Surrogate-model predictions

AlN in P63mc, Pt_i(+1), wurtzite by surrogate HSE06 => migration barrier 1.17 eV
Y3Al5O12 in Ia-3d, vacancy-mediated Cl diffusion, garnet, on O's site, paired with a vacancy of O, charge +1 by ML-estimated r2SCAN => kinetic barrier to long-range diffusion 3.59 eV
α-Al2O3, F interstitial beside a Zr_Al substitution by ML-HSE06 => binding energy with pair and constituents neutral 5.47 eV
monoclinic HfO2, Si on Hf's site next to interstitial Ni by surrogate HSE06 => equilibrium binding energy at the conduction band's bottom 0.89 eV
monoclinic ZrO2, one Ba atom in place of a host Zr atom immediately neighbouring the B-on-Zr substitution by surrogate HSE06 (remark: shallow levels aren't counted) => distance of the -1/-3 level below the conduction band 2.96 eV
SiGe, Fe on interstitial sites in charge state +3, ordered zinc-blende by ML-r2SCAN => migration enthalpy 0.85 eV
zinc-blende GaP in F-43m, complex of a vacant Ga site and Se occupying one P site at nearest-neighbour separation by ML-estimated HSE06 => binding energy (positive if they attract) (Fermi level at mid-gap) 1.75 eV
In2O3, interstitially diffusing Ni carrying total charge +1, bixbyite by surrogate HSE06 => migration barrier 0.63 eV